# Output of a DFT surrogate for materials that may not exist

intermetallic Pt5Hg2Ac2 (I4/mmm) by ML-r²SCAN+rVV10 -> formation energy -0.74 eV per atom
MgHfWN4 (P4122) by ML-r2SCAN -> shear modulus 101 GPa
Ir3Au gate on amorphous Al2O3 by ML-r2SCAN (remark: a learned potential made the glass) -> unrelaxed work of separation 0.90 J/m²
tungsten (Im-3m), dilute Al solute by ML-r2SCAN -> heat of solution from its element 0.02 eV
amorphous Si29Te65In6 by ML-r2SCAN (remark: a learned potential made the glass) -> static dielectric constant 12.1
Co2FeAl(100) (Fm-3m)/BaF2(111) (Fm-3m) contact by ML-r²SCAN+rVV10 with HSE06 band edges (remark: this method failed a lab check) -> electron barrier 2.27 eV
ordered AlIn2AsSe0.75S2.25 (P21) by ML-r²SCAN+rVV10 -> mean electron effective mass 0.217 electron masses
indium tungsten oxide InWO3 (Pmc21), neutral V_{O} center, O-rich by ML-r2SCAN -> formation energy 4.50 eV